Predictions of a model fitted to DFT for known or invented materials (not calculations)

| formula | space group | case | theory | result |
|---|---|---|---|---|
| Nb2SnS6 | #146 | at 300 K | ML-r²SCAN+rVV10 | lattice thermal conductivity 3.6 W/(m K) |
| Re2O13S2 | #100 | - | ML-r²SCAN+rVV10 | isochoric specific heat at 298 K 0.422 J/(g K) |
| Cs6HBr5 | C2/m | - | ML-r²SCAN+rVV10 shifted to the HSE06 gap | direct absorption at 589 nm 0.0 per μm |
| La6Sc3AsIrPt8 | #62 | - | ML-r²SCAN | hydrostatic bulk modulus 97 GPa |
| Sc5Zr5Ge6 | #143 | - | ML-r²SCAN | mean sound speed 3.90 km/s |
| RbAuBr4O12 | #5 | - | ML-r²SCAN | elastic constant (C13) 11 GPa |
| Sr5In10Ni3Sn4Pd2 | P-6m2 | - | ML-r²SCAN | lowest plasmon 11.8 eV |
| Mg2Nb2O7 | P-1 | - | ML-r²SCAN | hole mass (along c) 4.8 m_e |
| Mg8AlSi19Ir9 | #215 | - | ML-r²SCAN | plasmonic quality −ε1/ε2 at 633 nm 0.03 |
| Ba4Te3S | #160 | - | ML-r²SCAN+rVV10 | Poisson ratio 0.338 |
| InBiTl2Br6 | #146 | - | ML-r²SCAN+rVV10 shifted to the HSE06 gap | efficiency of an ideal solar cell 0.5 μm thick by direct absorption 15.2 % |
| alpha-NaFeO2-type CeKS2 | - | - | ML-r²SCAN+rVV10 and HSE06 | ionic permittivity 6.4 |
| CaSr | #123 | - | ML-r²SCAN | permittivity at 633 nm (ε2) 4.6 |
| K2CuAgTe4 | #82 | at 300 K | ML-r²SCAN+rVV10 | lattice thermal conductivity (c) 0.43 W/(m K) |
| KSrLi6H6WN7 | #2 | - | ML-r²SCAN+SOC | valence spin splitting coefficient α 0.0000 eV Å |
| Ti4TaN | P-1 | - | ML-r²SCAN | formation energy with spin-orbit coupling -0.63 eV/atom |